The following values are all machine-learning estimates of the named functional's results, rather than calculations or measurements. Some random noise has been added.

At the estimated r2SCAN level, the solute segregation energy (energy with the dopant at its preferred interface site less that with it in the semiconductor) for HfN (rock salt) on Si(110) with Ga substituting for Si at the interface (remark: an idealized interface) is -0.4 eV.
Density functional theory with estimated r2SCAN puts the segregation energy (final minus initial energy as the dopant leaves the semiconductor interior for the best interface site) for one N atom in place of a host Si atom at the interface of Mo3Ge on Si(001) (remark: an idealized interface) at -2.37 eV.
The estimated r2SCAN best-site segregation energy for the Ge-on-Si substitution at the buried interface of WB-covered Si(001) (remark: an idealized interface) is about 0.2 eV.
For reference, the estimated r2SCAN interface segregation energy for Ge substituting for Si at the buried interface of Hf5Si3 (Mn5Si3 type)-covered Si(111) (remark: an idealized interface) is 0.08 eV.
Estimated r2SCAN segregation energy (best interface site versus semiconductor bulk, negative values favour pile-up) for the O interstitial at the YPd3/Si(001) interface (remark: an idealized interface): about -0.39 eV.
We consider Sc at an interstitial site at the VGe2/Ge(110) interface (remark: an idealized interface), for which the estimated r2SCAN bulk-to-interface transfer energy (dopant energy at the best interface site minus that in the semiconductor) is about -2.50 eV.
For the PdH (relaxed from COD 1539199)/Si(111) interface with interstitial Nb (remark: an idealized interface), the estimated r2SCAN interface segregation energy is -1.85 eV.
Estimated r2SCAN predicts the solute segregation energy (energy with the dopant at its preferred interface site less that with it in the semiconductor) for Lu on Si(111) with a single Zn atom replacing Si at the interface (remark: an idealized interface) to be -2.5 eV.
The estimated r2SCAN prediction for the segregation energy of the WSi2/Ge(001) interface with an extra Mn atom between lattice sites (remark: an idealized interface) is about -2.5 eV.
Turning to substitutional Sb on the Si site at the Pd/Si(111) interface (remark: an idealized interface), the estimated r2SCAN interface segregation energy (referenced to the dopant inside the semiconductor, negative if the best interface site attracts it) amounts to -0.98 eV.
Within estimated r2SCAN, the energy of segregation (dopant at the optimal interface site minus dopant in the semiconductor) for the Nb interstitial at the plane of contact between CuAl (relaxed from COD 9017528) and Si(111) (remark: an idealized interface) comes to -2.7 eV.
Estimated dopant segregation energy for the CoSi/Si(111) heterointerface hosting substitutional Bi on the Si site (remark: an idealized interface) (estimated r2SCAN): about -1.62 eV.
Next is a substitutional C atom sitting between the ScIr (relaxed from COD 1537629) film and the SiGe(110) surface (remark: an idealized interface), where estimated r2SCAN puts the dopant segregation energy (positive if the dopant prefers the semiconductor interior to every interface site) at about -0.5 eV.
The estimated r2SCAN prediction for the best-site segregation energy (interface minus semiconductor interior) of C49-TiSi2 on SiGe(001) with In at a site normally held by Si at the interface (remark: an idealized interface) is about -0.8 eV.
Estimated r2SCAN segregation energy (final minus initial energy as the dopant leaves the semiconductor interior for the best interface site) for the amorphous HfSiO4/Si(001) interface with interstitial Ni (remark: an idealized interface; a learned potential made the glass): -0.3 eV.
